According to ML-r2SCAN meta-GGA, K2Sr2PuO6 (space group C2/m) has a bulk elastic modulus of 55 GPa.

At the ML-r2SCANh level, La2AlN3 (space group C2/c) shows a static εr of 34.2.